Approximate values: calculated results with some random noise added.

The approximate DFT-HSE06 value of the association energy (neutral defects, positive if bound) for v_C–v_C in 4H-SiC is about 2.21 eV.
Entry for Si_N–Si_N in beta-Si₃N₄: approximate DFT-HSE06 association energy (neutral defects, positive if bound) = about 4.9 eV.
With exchange and correlation described by approximate DFT-HSE06, the association energy (neutral defects, positive if bound) for Sn_Ga–Fe_Ga in beta-Ga₂O₃ is 0.9 eV.
The predicted association energy (neutral defects, positive if bound) for Ta on W's site next to a vacancy of W in 2H-WS2 (P63/mmc), using approximate DFT-HSE06, is 0.7 eV.
Our approximate DFT-HSE06 estimate of the association energy (neutral defects, positive if bound) for Te_As–Be_Ga in GaAs is about 1.82 eV.
Note that the approximate DFT-HSE06 association energy (neutral defects, positive if bound) for C on O's site next to Zn on In's site in bixbyite In2O3 (Ia-3) is about 3.62 eV.
When Be on B's site next to Be on B's site in h-BN (P63/mmc) is treated with approximate DFT-HSE06, the association energy (neutral defects, positive if bound) is about 0.43 eV.
With approximate DFT-HSE06, the association energy (neutral defects, positive if bound) for Ga on Ti's site next to Ga on Ti's site in rutile TiO2 (P42/mnm) (remark: sensitive to the host's soft mode; Ga_Ti–Ga_Ti can rearrange into a lower defect) is -0.27 eV.
The association energy (neutral defects, positive if bound) that approximate DFT-HSE06 assigns to Ge_Ga–F_O in monoclinic Ga₂O₃ is -0.03 eV.
For Mg_Hf–Mg_Hf in baddeleyite-type HfO₂ (remark: the host may rearrange around Mg_Hf–Mg_Hf(0)), approximate DFT-HSE06 gives the association energy (neutral defects, positive if bound) as 0.46 eV.
Note that the approximate DFT-HSE06 association energy (neutral defects, positive if bound) for Mg_Sc–Al_Sc in cubic Sc₂O₃ (Ia-3) is 1.1 eV.
The table lists the approximate DFT-HSE06 association energy (neutral defects, positive if bound) for v_Si–P_Si in beta-Si₃N₄ (P6₃/m) (remark: the host may rearrange around P_Si–v_Si(0); P_Si–v_Si can rearrange into a lower defect; v_Si can rearrange into a lower defect) as about 5.1 eV.
